Approximate values from a learned model (not calculations).

BaSi on an AlGaAs2 (110) substrate was studied in ML-r2SCAN, where its interface energy equals -0.45 J/m².